amorphous Sn37Cu35Ge28 oxide was studied in ML-r²SCAN (remark: a learned potential made the glass), where its static dielectric constant equals 12.
Within ML-r2SCAN with HSE06 band edges, TiNi in contact with GaP (001) (remark: this method failed a lab check) is found to have an electron barrier of 1.0 eV.
Within ML-r2SCAN+rVV10, a Fddd TiGe₂ (010)/R-3c AlF₃ (01-12) junction (remark: this method failed a lab check) is found to have a work of separation of 0.5 J/m².
CoPt in contact with AlN (000-1) was studied in ML-r2SCAN with HSE06 band edges (remark: this method failed a lab check), where its electron barrier equals 3.2 eV.
ML MoSe₂ contacted by Y (10-10) was studied in ML-r2SCAN+rVV10 with HSE06 band edges (remark: this method failed a lab check), where its electron barrier equals 0.8 eV.
ML BiOBr contacted by VS₂ was studied in ML-r2SCAN+rVV10 with HSE06 band edges (remark: this method failed a lab check), where its electron barrier equals 0.8 eV.
PtAl₂ in contact with AlP (001) was studied in ML-r²SCAN, where its interface energy equals 1.1 J/m².
Within ML-r²SCAN, the (0001) facet of N₄ScZr₃ (R-3m, no. 166) is found to have a work function of 3.7 eV.
HgRh₂Sn₆ (R-3m, no. 166) was studied in ML-r²SCAN, where its bulk modulus equals 78 GPa.
Within ML-r²SCAN, cubic MgO₃Si perovskite is found to have a mean electron mass of 0.4 electron masses.
Cd₁₀P₅H₁₃C₁₆I₈Cl₂ (P-1, no. 2) was studied in ML-r2SCAN+rVV10, where its mean electron mass equals 0.8 electron masses.
The point defect v_Zr in F₂₉K₃V₅Zr₃ (P-1, no. 2) was studied in ML-r2SCAN with HSE06 band edges (remark: further charges may be stable), where its transition level above valence band (0/-1) equals 0.8 eV.
Within ML-r2SCAN+rVV10, CeHf₃KPdSe₄ (P3m1, no. 156) is found to have an energy of formation of -1.4 eV per atom.
the interface of In₀.₂₅Al₀.₆₈₇₅Ga₀.₀₆₂₅N with AlGaN (75% Al), pseudomorphic on GaN(10−10) was studied in ML-HSE06 + spin-orbit coupling (remark: this method failed a lab check), where its electron barrier from the first layer into the second equals 0.8 eV.
O₁₂P₃Zr₂ (R-3c, no. 167) was studied in ML-r2SCAN, from the Fermi surface, where its mean plasma frequency equals 0.6 eV.
Within ML-HSE, N₂OSr₃Zn (P4/mmm, no. 123) is found to have an electronic permittivity of 4.6.